Estimated by a model fitted to DFT

Formula, Space group, System, Method, Remark, Result
ZnTe, -, "diffusion of the S_Te-Va_Te complex, doubly positive", ML-estimated HSE06, -, migration barrier 1.43 eV
2H-WSe2, P63/mmc, Be on W's site next to Li on W's site, ML-HSE06, shallow levels aren't counted, (0/−1) acceptor level above the valence band 0.36 eV
corundum (Al2O3), -, Li–Na complex (Li_Al–Na_Al), estimated HSE06, shallow levels aren't counted, (+2/+1) double donor level above the valence band 0.3 eV
HfO2, Pca21, C on O's site next to W on Hf's site, ML-estimated HSE06, shallow levels aren't counted, (−1/−2) double acceptor level above the valence band 4.66 eV
ZnO, -, Fe–Mg complex (Fe_Zn–Mg_Zn), surrogate HSE06, shallow levels aren't counted, (+2/+1) double donor level above the valence band 0.04 eV
HfZrO4, Pc, "Sr on Hf's site next to interstitial O, an ordered alloy", ML-estimated HSE06, shallow levels aren't counted, (−2/−4) transition level above the valence band 2.53 eV
rutile TiO2, -, Ga–P complex (Ga_Ti–P_Ti), ML-predicted HSE06, shallow levels aren't counted, (0/−2) transition level above the valence band 3.1 eV
c-In2O3, -, Cl–Sn complex (Cl_O–Sn_In), ML-HSE06, -, "pairing energy (Fermi energy at the conduction band edge, positive means attraction) -0.67 eV"